# Approximate values from a learned model

We ran ML-r2SCAN meta-GGA on MnAg (P4/mmm) and found that its ferromagnetic stabilization energy relative to the lowest competing magnetic order is -94 meV per magnetic atom.
We ran ML-r2SCAN meta-GGA on Na2PbO6H6 (R-3) (at 300 K) and found that its κ_lat is 2.6 W m-1 K-1.
We ran ML-r²SCAN+rVV10 on GdCsGeSe3 (P21/m) and found that its splitting of the top two valence bands is 0.54 eV.
When NbHfCP (P63mc) is calculated with ML-r2SCAN meta-GGA, the bulk resistivity times mean free path along the axis where the product is largest is 42 ×10⁻¹⁶ Ω m².